Task: estimate the ML-r2SCAN with HSE06's shift result for amorphous germanium-arsenic-antimony-selenium (19 at.% Ge, 34 at.% As, 29 at.% Sb and 18 at.% Se) (remark: a learned potential made the glass; this method failed a lab check).
Answer: estimated Tauc gap 0.45 eV

Task: estimate the ML-r2SCAN result for tetragonal La4Co9Cu5Ni15Se3 (space group P4/nmm, tetragonal).
Answer: formation energy -0.26 eV per atom

Q: What does ML-PBEsol give for La5N6 (space group C2/m)?
A: The resistivity at 300 K is 162 μΩ cm.

Q: What does ML-r2SCAN give for amorphous Al41Ga32Si22Sn5 oxide (remark: a learned potential made the glass)?
A: The static dielectric constant is 8.4.

Task: estimate the ML-r2SCAN result for La2SnGe3 (space group Fmmm).
Answer: plasma frequency 4.43 eV

Task: estimate the ML-r2SCAN with HSE06's shift result for amorphous Hf26.1La5.2Al3.5O65.2 (remark: a learned potential made the glass; this method failed a lab check).
Answer: estimated Tauc gap 5.57 eV

Q: What does ML-r2SCAN+rVV10 with HSE06 band edges give for the Ta2Se/1L WS2 contact (remark: this method failed a lab check)?
A: The electron barrier is 0.25 eV.

Task: estimate the ML-r2SCAN+D3 result for amorphous germanium-arsenic-antimony-selenium-sulfur (25 at.% Ge, 16 at.% As, 12 at.% Sb, 4 at.% Se and 43 at.% S) (remark: a learned potential made the glass).
Answer: formation energy -0.13 eV/atom